Predictions of a model fitted to DFT for materials that may not exist (not first-principles results)

an ML model of the study of adsorption in HSE06 (starting from r2SCAN+rVV10's structures) run on Ho₂Y₃Si₄ (No. 62), (011) face finished: hybrid-DFT (HSE06) adsorption energy for *O = -3.1 eV
an ML model of the study of adsorption in HSE06 (starting from r2SCAN+rVV10's structures) run on NiTe (No. 62), (011) face finished: hybrid-DFT (HSE06) adsorption energy for *H = 0.0 eV
an ML model of the study of adsorption in HSE06+D4 (starting from r2SCAN's structures) run on Y₂CdGa₃Sn (No. 216), (311) face finished: E_ads(H) from HSE06+D4 = -0.5 eV
an ML model of the study of adsorption in HSE06 (starting from r2SCAN+rVV10's structures) run on Ba₆SiPt₂ (No. 58), (101) face finished: hybrid-DFT (HSE06) adsorption energy for *S = -2.8 eV
ML-r2SCAN meta-GGA run on BaCu₂Te₂ (No. 62), (210) face finished: DFT-r2SCAN adsorption energy of atomic fluorine = -0.6 eV
ML-BEEF-vdW, on RPBE's structures run on Ti₂Ga₃Ge (No. 194), (112̄0) face finished: energy of adsorption E_ad of hydrogen at the BEEF-vdW level = -0.2 eV
an ML model of the study of adsorption in HSE06 (starting from r2SCAN's structures) run on CoC (F-43m), (111) surface finished: hybrid-DFT (HSE06) adsorption energy for *O = 0.1 eV
ML-RPBE run on TmTi₂Ag₉ (No. 123), (001) face finished: DFT (RPBE) adsorption energy for N* = -0.3 eV
ML-BEEF-vdW, on RPBE's structures run on D03 TaW₃, (111) face finished: energy of adsorption E_ad of oxygen at the BEEF-vdW level = -2.0 eV
ML-RPBE run on Hf₄AlC₂Se (No. 187), (112̄0) face finished: DFT (RPBE) adsorption energy for H* = -0.9 eV
an ML model of the study of adsorption in HSE06 (starting from r2SCAN's structures) run on ZrTi₃C₄ (No. 65), (101) face finished: hybrid-DFT (HSE06) adsorption energy for *H = -0.8 eV
ML-RPBE run on Li3Y2NiIr2W3 (Cm), (11-1) surface finished: E_ads of OH (RPBE) = -1.9 eV
ML-RPBE run on ZrCu3Si2 (C2/m), (110) surface finished: E_ads of CO (RPBE) = -1.0 eV
ML-RPBE run on GdScGa₆Co₇ (No. 160), (101̄7) face finished: DFT (RPBE) adsorption energy for N* = -0.8 eV
an ML model of the study of adsorption in HSE06 (starting from r2SCAN's structures) run on Sr₂Mg₁₂Sc₇ (No. 174), (0001) face finished: hybrid-DFT (HSE06) adsorption energy for *H = -0.9 eV
ML-RPBE run on CaAg5Ge2 (Immm), (103) surface finished: DFT (RPBE) adsorption energy for H* = 0.1 eV
ML-RPBE run on Np₅Te₇ (No. 12), (001) face finished: E_ads of OH (RPBE) = -1.1 eV
ML-RPBE run on W₂Ge (No. 6), (001) face finished: DFT (RPBE) adsorption energy for N* = -0.9 eV
an ML model of the study of adsorption in HSE06+D4 (starting from r2SCAN's structures) run on Ca₈TeSe₇ (No. 216), (110) face finished: E_ads(N) from HSE06+D4 = 1.5 eV
ML-RPBE run on AlCo (No. 166), (101̄7) face finished: E_ads of OH (RPBE) = -0.8 eV
ML-r2SCAN meta-GGA run on TiHf₂N (No. 129), (001) face finished: r²SCAN adsorption energy of OH = -1.6 eV
ML-r2SCAN meta-GGA run on ZnIrRhW (No. 123), (001) face finished: r²SCAN adsorption energy of H₂O = -0.5 eV
ML-r2SCAN meta-GGA run on LaY₁₅Sc₄ (No. 115), (110) face finished: DFT-r2SCAN adsorption energy of atomic sulfur = -3.9 eV
ML-RPBE run on Y₂Te₃ (No. 70), (010) face finished: E_ads of OH (RPBE) = -0.1 eV